Output of a DFT surrogate (not calculations).

1. Sr$_2$Pt$_3$CuAs$_4$ (#115): ML-HSE06 hybrid DFT estimated band-gap energy (incl. SOC) 0.0 eV
2. ThMg$_2$ (#194): ML-r2SCAN meta-GGA Poisson coefficient 0.27